Estimated by a model fitted to DFT

* Pbcn V2C(110) on R-3c GaF3(10-14): estimated r2SCAN+rVV10 (remark: this method failed a lab check: work of separation) ideal work of separation (W_sep) 3.01 J m⁻²